ML-DFT-r2SCAN gives Ca2RhZn6 (No. 164) a formation energy of -0.32 eV per atom.
ML-r2SCAN+U gives the (001) CsBa2Cr2F11 surface (No. 139) (from the bulk band edges) an ionization energy of 5.87 eV.
ML-DFT-r2SCAN gives Cu on amorphous SiO2 (remark: a learned potential made the glass) a unrelaxed work of separation of 0.46 J/m².
ML-DFT-r2SCAN predicts that the (21-31) Li6NiGa2 surface (No. 166) has a work function of 2.90 eV.
an ML model of a dielectric-dependent hybrid + SOC gives La0.5Bi0.5ScO3/BiScO3 on Ba0.5Ca0.5SnO3(001) (remark: this method failed a lab check) a hole barrier from the first layer into the second of -0.01 eV.
ML-r2SCAN+rVV10 gives F-43m InAs(110) on P-421m BaTe3(001) (remark: this method failed a lab check) a work of separation of 0.55 J/m².
ML-r2SCAN+rVV10 predicts that glassy SiSe (atomic ratio Si:Se = 7:93) (remark: a learned potential made the glass) has a formation energy of -0.01 eV/atom.
ML-r2SCAN+rVV10 gives La3PtTe (No. 11) an estimated band gap of 0.00 eV.